Rough figures, taken from calculations and perturbed at random.

In this work, the interfacial work of separation for a rhombohedral CsGeI3(11-20)/orthorhombic BaZnF4(010) junction at the approximate r²SCAN+rVV10 level is 0.0 J/m2.
In the approximate r²SCAN (VASP, cutoff ev: 450, mesh ang: 32) description of a Σ9(221) grain boundary in Co with N in hole 1, the E_seg per defect is -0.59 eV.
Checked the approximate r2SCAN impurity segregation energy (interface minus bulk Al0.25Ga0.75N) for In replacing Al or Ga at the interface of Al0.25Ga0.75N grown on GaN(0001) (0.71×10¹⁴ cm⁻²) and got 0.0 eV.
If approximate r2SCAN is used for W alloyed with C (T = 700 K), the resulting segregation energy at the most favorable site is -3.45 eV.
Estimated valence band lineup (GaSb measured from In0.4375Ga0.5625As0.375Sb0.625) for the GaSb/In0.4375Ga0.5625As0.375Sb0.625 heterojunction on a (001) GaSb substrate (approximate HSE06 with spin–orbit coupling): about 0.21 eV.
The approximate HSE06 result for the pairing energy (positive means attraction) for (C(S)–C(S))[1-] formed from C(S)[1-] + C(S)[0] of the C–C complex (C(S)–C(S)) in tungstenite (WS2) (P63/mmc) is 0.45 eV.
Based on approximate r2SCAN, the segregation energy at the most favorable site for Fe in Ru at 800 K is estimated at about -0.51 eV.
Approximate PBE0 puts the (5+/3+) level relative to the valence band maximum for the Hf–C complex (Hf(Ga)–C(O)) in β-Ga2O3 (C2/m) (remark: C_O–Hf_Ga(+5) may not be converged; the host may rearrange around C_O–Hf_Ga(+3); the host may rearrange around C_O–Hf_Ga(+5)) at about 2.8 eV.
